Rough figures, taken from calculations and perturbed at random

compound, symmetry, system, functional, remark, result
HfSiO4, I41/amd, "migration of interstitial F, zircon-type, charge -1", approximate r2SCAN, -, rate-limiting migration barrier (along [0 0 1]) 0.23 eV
BeO, -, "C_O with a neighbouring V_O [-2], wurtzite", approximate r2SCAN, At the highest saddle the closed shell isn't the lowest electronic state, energy barrier for diffusion (excluding formation) (within the (0 0 1) plane) 5.37 eV
Pt, Fm-3m, "Pt-site Co with an adjacent Pt vacancy, fcc", approximate r2SCAN, "In r2SCAN the guest polarises the host, so that the supercell has 24 Bohr magnetons at the lowest form, and 20 at the saddle; The program warned of saddle_point at the lowest form or on the highest hop, so an electronic state may not be the lowest", hopping barrier for long-range diffusion (in all three dimensions) 1.42 eV
GaP, F-43m, "migration of interstitial F, zinc-blende, charge -1", approximate r2SCAN, -, migration enthalpy (in all three dimensions) 1.37 eV